Surrogate-model predictions

Q: What does ML-predicted HSE give for a pair made of Sr incorporated on the Si sublattice and Cl incorporated on the O sublattice in hafnon (HfSiO4) (remark: shallow levels aren't counted)?
A: The (0/−) level relative to the valence band maximum is 2 eV.

Task: estimate the ML-estimated HSE result for a pair made of Na incorporated on the In sublattice and Ge incorporated on the In sublattice in bixbyite In2O3 in Ia-3, #206 (remark: shallow levels aren't counted).
Answer: (+/0) level relative to the valence band maximum 0.58 eV

Task: estimate the estimated HSE result for Re on Hf's site next to W on Hf's site in monoclinic HfO2 in P21/c (remark: shallow levels aren't counted).
Answer: (3+/2+) level relative to the valence band maximum 2.59 eV

Task: estimate the ML-predicted HSE result for a pair made of a K interstitial and Ge incorporated on the Zn sublattice in indium gallium zinc oxide InGaZnO4 in P2/m, #10 (ordered alloy) (remark: shallow levels aren't counted).
Answer: (3+/+) level relative to the valence band maximum 2.93 eV